Estimates, from a fitted model

Columns: ML-estimated forbidden gap [electron volts]; ML-estimated volume per atom [Å³]; ML-estimated thermal conductivity [W/m·K]; ML-estimated shear modulus [gigapascals]
Hg2Ge3H18I7N9, 2.41 17.28 0.91 7.6
Sr2Se3O2P2, 2.23 22.8 1.32 18.7
KLiAsHO3, 5.03 14.28 1.17 14.3
CsScNb6Se2O21, 3.40 14.66 1.37 39.0
BaMgZn2S4, 3.60 22.5 1.41 28.6
Li2BeSnS4, 3.14 19.58 4.57 22.4
Ge0.7TePb0.3, 0.51 29.3 0.86 16.0
KCeTe4, 0.95 35.3 0.93 14.7
EuNa2SnSe4, 2.04 27.6 1.01 14.1
Si0.75Zn0.66Cd0.44Sn0.25Cu1.85S4.1, 2.27 19.15 1.45 30.3
Ca0.0022Pb0.9978O, 2.21 19.72 3.22 16.0
Cs2Zn0.75Hg0.25Se2, 2.93 37.4 0.495 8.2
KSbPbO4, 3.19 16.78 1.59 26.0
TiS1.8Se0.2, 0.45 19.41 3.14 28.6
H5C14O2F4, 2.47 10.70 2.88 5.9
MnV1.6P0.4O6, 1.92 12.45 2.65 37.5
NaTa3Te2O12, 4.09 13.96 1.52 45.8
ZnSe0.92O0.08, 2.41 21.8 5.2 29.0
B1.06Fe0.94S3 [#12], 1.64 16.81 4.58 25.6
KSiNbS5, 1.93 23.8 1.21 16.0
LiKAl2GeS6, 3.61 22.9 1.41 15.2
Ba2LiGaSe4, 2.63 27.7 1.20 20.6
BaCu2GeS0.2Se3.8, 1.91 24.8 0.67 23.3
LiAl3Cd2Te7, 2.31 30.5 1.26 15.9
In0.6Cs0.4I, 2.32 43.9 0.330 6.5
Ag8GeO6, 1.47 15.07 0.96 17.0
ZnNiW3O8, 1.57 10.71 4.62 74
Rb2PdN2, 1.26 22.8 2.24 14.2
FeSbO2Cl, 2.07 17.18 1.80 22.3
Cu1.96Zn0.99Ge0.28Si0.74Se3.2S0.8, 2.02 20.8 1.45 29.4
Sr2Cd0.85Sn0.15TeO6, 3.99 13.53 2.00 51
Ga0.01SPb0.99, 0.46 26.1 2.07 29.1